Machine-learning estimates, not calculations

When K on Si's site next to Si on C's site in 4H-SiC [P63mc] is calculated with ML-estimated HSE06 hybrid DFT, the binding energy E_b for K(Si)³⁻ + Si(C)⁰ → (K(Si)–Si(C))³⁻ (positive means attraction) is 0.02 eV. We ran ML-HSE06 hybrid DFT on a P dopant on a Hf site next to a Li dopant on a Hf site in monoclinic HfO2 [P2_1/c] and found that its binding energy E_b for E_F at midgap (positive means attraction) is 1.44 eV.